Predictions of a model fitted to DFT for possibly hypothetical materials (not simulated directly).

[ML-r²SCAN+rVV10] Hf0.79Ti0.21 glass (remark: a learned potential made the glass): Young's modulus of elasticity = 87 GPa
[ML-r²SCAN+rVV10] amorphous silicon magnesium oxynitride (Mg/(Si+Mg) = 0.24, N/(N+O) = 0.43) (remark: a learned potential made the glass): Young's modulus of elasticity = 145 GPa